Estimates, from a fitted model

# ML-estimated bulk modulus [GPa]; ML-estimated rigidity [GPa]; ML-estimated Vickers hardness H_V [HV]; ML-estimated formation enthalpy [eV/at.]
ErSiW2C, 203, 100, 848, -0.44
Cr0.1005Ir0.5695S2, 86, 50, 700, -0.47
NdIn2Ni2, 85, 31, 395, -0.44
Sr(HO)2, 31.8, 20, 259, -2.0
MgO2.9RuS0.1, 176, 70, 1183, -1.9
Na3V5Ge6P4O32, 95, 53, 887, -2.3
Nb3Al2Co, 171, 90, 1041, -0.38
ZnGeS3, 35.0, 20, 336, -0.68
Sr3Zn2Mo4O26, 40.1, 18, 339, -1.7
K0.3Li0.7YbO2, 105, 55, 685, -3.1
Co10Ti3O16, 171, 64, 837, -1.9
Na6MgGa2H14, 24.1, 16, 238, -0.21
Ba0.92Ni4Sb8.88Sn3.12, 79, 43, 503, -0.32
SnBi, 45.0, 18, 60, -0.06
Ca3.42Tm1.58Ge4 (Pnma), 60, 38, 380, -0.78
V2AgC, 172, 70, 603, -0.26
Os0.9Pt0.1B2, 350, 170, 2062, -0.23
Pb3SrTa2O9, 80, 51, 533, -2.4
RbSmTe2, 28.3, 17, 126, -1.6
BaFe2S4, 32.6, 16, 170, -1.1
Ca0.975Ba0.025CS3, 35.7, 16, 150, -1.0
AlHoIn, 71, 40, 285, -0.54
Ni3.9Ge0.1 (P6_3/mmc), 189, 80, 154, -0.03
SnAs2O7, 66, 42, 547, -1.6